# Properties predicted by machine learning for known or invented materials (not calculations)

1. AgIn3P2Se2 in No. 115, substitutional Ge on the P site (Ge_P): ML-DD-RSH-CAM (remark: further charges may be stable) transition level above valence band (0/-1) 0.38 eV
2. Mg3TeSe2 in No. 9, substitutional F on the Te site (F_Te): ML-r²SCAN+rVV10 with HSE06 band edges (remark: further charges may be stable) transition level above valence band (0/-1) 2.68 eV
3. ZrO2 in Pca21, Gd on Zr's site: ML-r²SCAN with HSE06 band edges (remark: further charges may be stable; 4f levels left out) transition level above valence band (0/-1) 0.74 eV
4. Ba2ZrO4 in I4/mmm, Fe on Ba's site: ML-DD-RSH-CAM (remark: further charges may be stable) transition level above valence band (0/-1) 4.88 eV
5. BiSb3O9 in No. 11, substitutional Ni on the O site (Ni_O): ML-hybrid DFT (HSE06) (remark: further charges may be stable) transition level above valence band (0/-1) 2.98 eV
6. FeMo2Se4 in No. 2, Mo antisite on the Se site (Mo_Se): ML-r²SCAN with HSE06 band edges (remark: further charges may be stable) transition level above valence band (0/-1) 0.60 eV
7. NASICON-type NaHf2(AsO4)3, substitutional Sb on the O site (Sb_O): ML-hybrid DFT (HSE06) (remark: further charges may be stable) transition level above valence band (0/-1) 3.91 eV
8. AgSbS2 in No. 15, substitutional F on the S site (F_S): ML-hybrid DFT (HSE06) (remark: further charges may be stable) transition level above valence band (0/-1) 1.46 eV
9. YNbO4 in No. 88, Nb self-interstitial (Nb_i): ML-DD-RSH-CAM (remark: further charges may be stable) transition level above valence band (0/-1) 5.46 eV
10. Tb2Be3Zn3S9 in No. 11, substitutional vanadium on the Zn site: ML-r²SCAN with HSE06 band edges (remark: further charges may be stable; 4f levels left out) transition level above valence band (0/-1) 2.92 eV
11. ZnMo2O7 in P21, Nb on Mo's site: ML-DD-RSH-CAM (remark: further charges may be stable) transition level above valence band (0/-1) 3.57 eV
12. Na2Y2HfS6 in C2/m, Y vacancy: ML-r²SCAN with HSE06 band edges (remark: further charges may be stable) transition level above valence band (0/-1) 0.91 eV
13. Mg2GaPN4 in No. 31, Mg antisite on the Ga site (Mg_Ga): ML-hybrid DFT (HSE06) (remark: further charges may be stable) transition level above valence band (0/-1) 0.49 eV
14. Al4TaN5 in No. 156, Ta antisite on the Al site (Ta_Al): ML-hybrid DFT (HSE06) (remark: further charges may be stable) transition level above valence band (0/-1) 1.53 eV
15. YInS2 in No. 160, Y antisite on the S site (Y_S): ML-DD-RSH-CAM (remark: further charges may be stable) transition level above valence band (0/-1) 1.04 eV
16. TlCoZrS3 in No. 11, Zr antisite on the Tl site (Zr_Tl): ML-hybrid DFT (HSE06) (remark: further charges may be stable) transition level above valence band (0/-1) 1.44 eV
17. Ag2InAlTe4 in I-4, N on Te's site: ML-DD-RSH-CAM (remark: further charges may be stable) transition level above valence band (0/-1) 0.03 eV
18. Cu2ZnGeSe2S2 in No. 31, substitutional N on the Se site (N_Se): ML-hybrid DFT (HSE06) (remark: further charges may be stable) transition level above valence band (0/-1) 0.18 eV
19. K2MgH4 in No. 139, substitutional Li on the Mg site (Li_Mg): ML-hybrid DFT (HSE06) (remark: further charges may be stable) transition level above valence band (0/-1) 1.12 eV
20. ZrOS in No. 198, substitutional Al on the Zr site (Al_Zr): ML-r²SCAN with HSE06 band edges (remark: further charges may be stable) transition level above valence band (0/-1) 0.63 eV
21. CsZnScS3 in No. 63, substitutional Sr on the Cs site (Sr_Cs): ML-r²SCAN+rVV10 with HSE06 band edges (remark: further charges may be stable) transition level above valence band (0/-1) 3.04 eV
22. CuGa2AsTe2 in No. 119, substitutional Si on the As site (Si_As): ML-r²SCAN+rVV10 with HSE06 band edges (remark: further charges may be stable) transition level above valence band (0/-1) 0.02 eV
23. Li6MgSi4Se6S2 in No. 8, substitutional F on the Se site (F_Se): ML-DD-RSH-CAM (remark: further charges may be stable) transition level above valence band (0/-1) 1.86 eV
24. C12H10CoN8 in P-1, Co vacancy: ML-hybrid DFT (HSE06) (remark: further charges may be stable) transition level above valence band (0/-1) 1.68 eV